Machine-learning estimates, not calculations

Within ML-estimated r2SCAN+rVV10, I4/mmm ZrAl3(001) on C2/m CoGe(001) is found to have a work of interfacial separation of 4.03 J m⁻².
P6/mmm LaCu2(10-11) on Pnma SrRuO3(100) was studied in ML-estimated r2SCAN+rVV10, where its work of interfacial separation equals 3.19 J m⁻².
Within ML-estimated r2SCAN+rVV10, Mo(110) on Zr-ended ZrB2(0001) (aluminium diboride structure) (remark: this method has passed no lab check, and failed one on pairs that react) is found to have a work of separation (WoS) of 4.65 J m⁻².
Within ML-estimated r2SCAN+rVV10, Pm-3m HoMg(110) on P63/mmc Dy(0001) is found to have a work of interfacial separation of 2.04 J m⁻².
Within ML-estimated r2SCAN+rVV10, Heusler Co2MnSn(100) grown on cubic ScPt(110) is found to have a work of interfacial separation of 3.56 J m⁻².
rock-salt lanthanum bismuthide (100) grown on orthorhombic Pd7Se4(100) was studied in ML-estimated r2SCAN+rVV10, where its work of interfacial separation equals 1.79 J m⁻².
Within ML-estimated r2SCAN+rVV10, an antimony(0001) coating on sodium tantalate (120) (orthorhombic perovskite type) (remark: this method failed a lab check: a work of adhesion's change between two substrates) is found to have a work of separation (WoS) of 0.28 J m⁻².
Within ML-estimated r2SCAN+rVV10, orthorhombic Pt2Ge3(201) grown on orthorhombic red lead (100) (remark: this method failed a lab check: work of separation) is found to have a work of interfacial separation of 1.43 J m⁻².
Within ML-estimated r2SCAN+rVV10, Fm-3m LiI(111) on R3m Sb2TeSe2(0001) is found to have a work of interfacial separation of 0.29 J m⁻².
trigonal Zr5Te6(11-20) grown on cubic magnesium ditelluride (110) was studied in ML-estimated r2SCAN+rVV10 (remark: this method failed a lab check: work of separation), where its work of interfacial separation equals 1.4 J m⁻².
cubic zirconium nitride (100) grown on MoSi2-type OsAl2(101) was studied in ML-estimated r2SCAN+rVV10 (remark: this method failed a lab check: work of separation), where its work of interfacial separation equals 2.4 J m⁻².
monoclinic tantalum diarsenide (10-1) grown on hcp erbium(0001) was studied in ML-estimated r2SCAN+rVV10, where its work of interfacial separation equals 3.03 J m⁻².
Within ML-estimated r2SCAN+rVV10, hexagonal gallium nitride (0001)B grown on cubic germanium(111) is found to have a work of interfacial separation of 1.69 J m⁻².
Within ML-estimated r2SCAN+rVV10, orthorhombic Nb3B4(001) grown on hexagonal hafnium diboride (0001) is found to have a work of interfacial separation of 5.23 J m⁻².
tetragonal Ir3Si(001) grown on orthorhombic antiperovskite Sr3SiO(010) was studied in ML-estimated r2SCAN+rVV10 (remark: this method failed a lab check: work of separation), where its work of interfacial separation equals 2.16 J m⁻².
Within ML-estimated r2SCAN+rVV10, Sb(0001) on ZnWO4(010) (wolframite structure) (remark: this method failed a lab check: a work of adhesion's change between two substrates) is found to have a work of separation (WoS) of 0.3 J m⁻².
Within ML-estimated r2SCAN+rVV10, Td-WTe2(001) grown on hexagonal cadmium selenide (10-10) (remark: this method failed a lab check: work of separation) is found to have a work of interfacial separation of 0.25 J m⁻².
Pm-3m CuAu3(100) on R-3m PtTe(0001) was studied in ML-estimated r2SCAN+rVV10, where its work of interfacial separation equals 1.41 J m⁻².
R-3m Bi(0001) on Fm-3m Tl2PtCl6(111) was studied in ML-estimated r2SCAN+rVV10 (remark: this method failed a lab check: work of separation), where its work of interfacial separation equals 0.39 J m⁻².
Within ML-estimated r2SCAN+rVV10, rhombohedral RbDyO2(0001) grown on cubic beryllium sulfide (111)B is found to have a work of interfacial separation of 0.46 J m⁻².
Within ML-estimated r2SCAN+rVV10, trigonal samarium oxysulfide (01-11) grown on tetragonal Sm2O2Te(102) is found to have a work of interfacial separation of 0.99 J m⁻².
Within ML-estimated r2SCAN+rVV10, a palladium(111) coating on lead(II) oxide (001) (litharge type) (remark: this method failed a lab check: a work of adhesion's change between two substrates) is found to have a work of separation (WoS) of 1.32 J m⁻².
tetragonal niobium phosphide (101) grown on tetragonal Cs2HgO2(101) was studied in ML-estimated r2SCAN+rVV10 (remark: this method failed a lab check: work of separation), where its work of interfacial separation equals 0.34 J m⁻².
tetragonal tribarium silicate (112) grown on orthorhombic potassium triselenide (100) was studied in ML-estimated r2SCAN+rVV10, where its work of interfacial separation equals 0.37 J m⁻².
Pm-3m YAg(100) on Pm-3m Ni3Ge(110) was studied in ML-estimated r2SCAN+rVV10, where its work of interfacial separation equals 3.93 J m⁻².
hexagonal Ti2InN(0001) grown on cubic tantalum carbide (100) was studied in ML-estimated r2SCAN+rVV10, where its work of interfacial separation equals 3.94 J m⁻².
hexagonal ruthenium(10-11) grown on tetragonal niobium phosphide (101) was studied in ML-estimated r2SCAN+rVV10, where its work of interfacial separation equals 4.88 J m⁻².
Within ML-estimated r2SCAN+rVV10, tetragonal yttrium disilicide (001) grown on hexagonal technetium(10-10) is found to have a work of interfacial separation of 4.23 J m⁻².
F-43m NbRuSb(100) on Fm-3m KF(100) was studied in ML-estimated r2SCAN+rVV10, where its work of interfacial separation equals 0.49 J m⁻².
Within ML-estimated r2SCAN+rVV10, hexagonal molybdenum monocarbide (10-10) grown on hcp erbium(0001) is found to have a work of interfacial separation of 4.65 J m⁻².
Within ML-estimated r2SCAN+rVV10, P4/nmm ZrSiS(001) on Cmcm VB(111) is found to have a work of interfacial separation of 1.5 J m⁻².
Within ML-estimated r2SCAN+rVV10, orthorhombic SrSn(001) grown on orthorhombic chrome carbide (001) is found to have a work of interfacial separation of 1.89 J m⁻².